# Approximate values from a learned model for known or invented materials

With ML-r2SCAN with HSE06's shift, we obtain for amorphous hafnium boron aluminum oxynitride (Hf₀.₇₁B₀.₂₆Al₀.₀₃O₀.₅₀₆N₀.₈₉₉) (remark: a learned potential made the glass; this method failed a lab check) a predicted Tauc gap energy ET of 3.23 eV. Calculations on monolayer Bi₂Se₃ in contact with RhTe₂ with ML-r2SCAN+rVV10 yield an ideal work of separation (unrelaxed) of 0.30 J/m^2.